Surrogate-model predictions

- zinc-blende InP, F on P's site next to interstitial H: ML-estimated HSE06 pair binding energy for a Fermi level at the conduction band's bottom 1.55 eV